Machine-learning estimates (not calculations)

## β-AlGa0.75In0.25O3–β-Ga2O3 heterointerface grown on β-Al0.5Ga1.5O3(−201)
an ML model of a dielectric-dependent hybrid+SOC results
remark: this method failed a lab check
hole barrier from the first layer into the second: -0.02 eV

## Sr2GaSbO6 (I4/m), (100) surface
ML-r²SCAN+rVV10 results
surface energy: 1.58 J/m²